Formula & Space group & Method & Formation energy per atom [eV/atom] \\
\hline
K2AgF8 & C2/m & ML-r²SCAN & -1.63 \\
LiAgPa2S6 & R3 & ML-r2SCAN+rVV10 & -1.46 \\